Rough figures, taken from calculations and perturbed at random

approximate DFT-HSE06 gives a substitutional N impurity at the O site in baddeleyite-type hafnium(IV) oxide a transition level above valence band (+2/-1) of 2.04 eV.